## Pnma Ca₂GeO₄(100) deposited on Fm-3m Rb₂PdCl₆(110)
ML-r²SCAN+rVV10 with HSE06 band edges results
band offset VBM(Ca₂GeO₄) − VBM(Rb₂PdCl₆): 1.0 eV

## PbWSe₃(1 0 0) surface (space group #221)
ML-RPBE results
E_ads(O) from RPBE: 0.6 eV

## La₂₅GaO₃₉ (space group #1), Ga antisite on the La site, under the most favorable growth conditions for the defect
ML-r²SCAN with HSE06 band edges results
remark: further charges may be stable
ΔHf (EF = E_VBM + Eg/2): 1.9 eV

## amorphous Si91Hf9 oxynitride with 34% N
ML-r²SCAN results
remark: a learned potential made the glass
εs: 6.3